# Predictions of a model fitted to DFT for materials that may not exist (not simulated directly)

- NdPt2(111) covered by Pt2Si(101): ML-r2SCAN+rVV10 shortest interatomic distance across the interface 2.55 Å
- CdTe(100) covered by Bi12SiO20(100): ML-r2SCAN+rVV10 shortest interatomic distance across the interface 2.20 Å
- SrSe(100) covered by SiO2(001) [I-42d]: ML-r2SCAN+rVV10 shortest interatomic distance across the interface 2.26 Å
- MgO2H2(0001) covered by RbNdS2(0001): ML-r2SCAN+rVV10 shortest interatomic distance across the interface 2.58 Å
- Bi2GeO5(100) covered by Ba2ZrS4(001): ML-r2SCAN+rVV10 shortest interatomic distance across the interface 2.57 Å
- Ge(100) covered by BaTe2(101), coincidence cell 2: ML-r2SCAN+rVV10 shortest interatomic distance across the interface 2.62 Å
- BaTiF6(11-20) covered by LiPd(10-10): ML-r2SCAN+rVV10 shortest interatomic distance across the interface 1.86 Å
- MgB7(010) covered by CaPtO3(001): ML-r2SCAN+rVV10 shortest interatomic distance across the interface 1.48 Å
- cubic C(100) covered by Cu3VSe4(110): ML-r2SCAN+rVV10 shortest interatomic distance across the interface 1.95 Å
- CdF2(110) covered by OsSi(110): ML-r2SCAN+rVV10 shortest interatomic distance across the interface 1.66 Å
- tetragonal YSi2(001) covered by ZrN(100): ML-r2SCAN+rVV10 shortest interatomic distance across the interface 2.21 Å
- Cu(111) covered by Fe3Al2Si4(010), coincidence cell 3: ML-r2SCAN+rVV10 shortest interatomic distance across the interface 2.28 Å
- Pm-3m RuAl(111) on P21/c La2Si2O7(001): ML-r2SCAN+rVV10 shortest interatomic distance across the interface 1.90 Å
- PtIn2(111) covered by Na(110): ML-r2SCAN+rVV10 shortest interatomic distance across the interface 2.93 Å
- Bi2TeO5(100) covered by Ru(0001): ML-r2SCAN+rVV10 shortest interatomic distance across the interface 2.07 Å
- La2O2Se(01-11) covered by TiSi2(010) [Fddd]: ML-r2SCAN+rVV10 shortest interatomic distance across the interface 1.76 Å